Calculated results with some random noise added

At the approximate HSE06 level, substitutional C on the O sublattice paired with Mg replacing a Hf atom in monoclinic HfO2 in P21/c shows a (+1/0) level measured from the valence band maximum of 3.63 eV.

According to approximate HSE06, a Cl_O substitution paired with germanium substituting for aluminum in alpha-Al2O3 in R-3c has a (-1/-2) level measured from the valence band maximum of 7.01 eV.

At the approximate HSE06 level, Si at a C site beside F at a C site in 4H-SiC shows a E_B (neutral) of 0.97 eV.